Surrogate-model predictions

Within ML-estimated r2SCAN+rVV10, P-3m1 Sb2Te(0001) on Im-3m Ir3Ge7(110) is found to have a work of separation per unit area of 1.18 J m⁻².